# Properties predicted by machine learning for materials that may not exist (not first-principles results)

When Ho4SbSe3 (I4/mmm) is calculated with ML-r²SCAN+rVV10, the shear modulus is 44.6 GPa.
We ran ML-DFT-r2SCAN on Y4ZnS7 (Cm) and found that its shear modulus is 34.5 GPa.